# Output of a DFT surrogate for possibly hypothetical materials

ML-r2SCAN+rVV10 with HSE06 band edges gives Zn vacancy in SrZnTe2 (I-42d) (in the growth that favours it most) (remark: further charges may be stable) a midgap formation energy of 0.21 eV.